crystal	space group	method	R at λ = 550 nm [%]
monoclinic Mg3ZnGa	No. 12	ML-r²SCAN	77.9
tetragonal Ir2AgZn9	No. 123	ML-r²SCAN	61.6
orthorhombic LaCaBeSi3	No. 69	ML-r²SCAN	40.3
hexagonal ordered Hf0.5Ti0.5B2	No. 191	ML-r²SCAN	53.7
Al3In	Cmcm	ML-r²SCAN	90.4
HgCdAs2	I4/mmm	ML-r2SCAN+rVV10	46.2
orthorhombic Nb2Rh3Pt3	No. 47	ML-r²SCAN	63.5
La2PtTi3Al4	P-4m2	ML-r²SCAN	55.6
Zn2Ni5GeB2	P4/mbm	ML-r²SCAN	51.2
CaPtTa2	Pnma	ML-r²SCAN	51.9
triclinic Sc2NbGa6CuIr4	No. 1	ML-r²SCAN	51.8
tetragonal LaNiPtSb2	No. 129	ML-r²SCAN	48.9